Formula	Theory	Remark	Formation energy per atom (E_form) [eV atom⁻¹]
amorphous Pb₄₇Te₃₈Se₁₅	ML-r2SCAN+rVV10	a learned potential made the glass	-0.3